crystal	theory	density [g/cc]
Ge₀.₄₄Si₀.₀₈S₀.₄₈ glass	an ML model of a learned potential	3.3
amorphous La36Sb32Sr32 oxide	an ML model of a learned potential	5.0
Ta₀.₅₇Si₀.₃₄Sc₀.₀₉O₂.₂₄ glass	an ML model of a learned potential	5.1
Ga₀.₁₁As₀.₁₅S₀.₇₄ glass	an ML model of a learned potential	2.7
Ga₀.₂₆Ge₀.₄₇Sb₀.₀₆S₀.₂₁ glass	an ML model of a learned potential	4.5
As₀.₄₁Se₀.₄₆S₀.₁₃ glass	an ML model of a learned potential	4.0
amorphous Al60Si28Y12 oxynitride with 21% N	an ML model of a learned potential	3.2
Ge₀.₃₉Si₀.₀₉Se₀.₅₂ glass	an ML model of a learned potential	4.3
amorphous Sr44Cr36Al11Ca9 oxide	an ML model of a learned potential	4.0
amorphous Si56Mg26Al12La6 oxide	an ML model of a learned potential	2.8
amorphous Si69Sr31 oxynitride with 33% N	an ML model of a learned potential	3.3
amorphous Ti52Si44La4 oxynitride with 15% N	an ML model of a learned potential	3.5
magnesium tantalum aluminum oxynitride glass (Ta/(Mg+Ta+Al) = 0.27, Al/(Mg+Ta+Al) = 0.12, N/(N+O) = 0.2)	an ML model of a learned potential	5.0
Mg₀.₈₂Si₀.₁₄La₀.₀₄O₁.₁₆ glass	an ML model of a learned potential	3.1
amorphous As13Ga10S77	an ML model of a learned potential	2.6
silicon magnesium yttrium oxynitride glass (Mg/(Si+Mg+Y) = 0.15, Y/(Si+Mg+Y) = 0.07, N/(N+O) = 0.39)	an ML model of a learned potential	2.9
aluminum oxynitride glass (N/(N+O) = 0.12)	an ML model of a learned potential	3.0
La₀.₅₅Si₀.₄₅O₁.₇₂₅ glass	an ML model of a learned potential	4.8
amorphous Si91Mg9 oxynitride with 21% N	an ML model of a learned potential	2.5
Ga₀.₆₃Ta₀.₃₇O₁.₈₇ glass	an ML model of a learned potential	5.4
Sb₀.₁₄Te₀.₈₆ glass	an ML model of a learned potential	6.0
Si₀.₁₆Te₀.₁₇Se₀.₆₇ glass	an ML model of a learned potential	4.0
amorphous Si47Y25Al18Ti10 oxynitride with 39% N	an ML model of a learned potential	3.6
amorphous Ge24S34As42	an ML model of a learned potential	3.7
Al₀.₆₉Si₀.₂₅Mg₀.₀₆O₁.₅₉₅ glass	an ML model of a learned potential	2.7
strontium silicon aluminum oxynitride glass (Si/(Sr+Si+Al) = 0.29, Al/(Sr+Si+Al) = 0.26, N/(N+O) = 0.16)	an ML model of a learned potential	3.6
Si₀.₅₅Ta₀.₄₅O₂.₂₂₅ glass	an ML model of a learned potential	4.3
Al₀.₆₄Ti₀.₁₈Si₀.₁₈O₁.₆₈ glass	an ML model of a learned potential	3.0
Ge₀.₁₇Sb₀.₂Se₀.₆₃ glass	an ML model of a learned potential	4.6
Si₀.₈₂Ti₀.₁Al₀.₀₈O₁.₉₆ glass	an ML model of a learned potential	2.2
amorphous Sb10Ge24Te55S11	an ML model of a learned potential	5.2
Sb₀.₅₂Te₀.₁₃S₀.₃₅ glass	an ML model of a learned potential	5.0